Compound & Space group & Case & Theory & Migration energy [eV] \\
\hline
SiO$_2$ & Ama2 & vacancy-mediated O self-diffusion, ion charge: -2, path: the easiest & ML-r2SCAN on a learned potential's paths & 0.93 \\
Cu2ZnTiS4 & Pmn21 & migration of the Cu interstitial, ion charge: 1, path: the easiest & ML-HSE06 on a learned potential's paths & 0.17 \\
Mg2SnO4 & R-3 & Mg migration by the vacancy mechanism, charge: 2, path: the easiest & ML-HSE06 on a learned potential's paths & 0.95 \\
NbCo$_2$Al$_3$ & P4/mmm & vacancy-mediated Co self-diffusion, path: the easiest & ML-r2SCAN on a learned potential's paths & 1.99 \\
Rb3KGa4O8 & P212121 & K migration by the vacancy mechanism, charge: 3, path: the easiest & ML-r2SCAN on a learned potential's paths & 0.95 \\
Sc2Se3 & Fddd & Sc migration by the vacancy mechanism, charge: 3, path: the easiest & ML-r2SCAN on a learned potential's paths & 1.25 \\
Hf$_3$Ru$_5$B$_2$ & Pbam & vacancy-mediated Hf self-diffusion, path: the easiest & ML-r2SCAN on a learned potential's paths & 2.48 \\
Mn4SiGeSe8 & Pnma & Mn migration by the vacancy mechanism, charge: 1, path: the easiest & ML-r2SCAN on a learned potential's paths & 0.73 \\